Machine-learning estimates, not calculations

film of trigonal TiSe₂ (0001) on orthorhombic Sr₃P₄ (100) by surrogate r²SCAN+rVV10 (remark: this method failed a lab check: work of separation) → work of separation 0.8 J/m²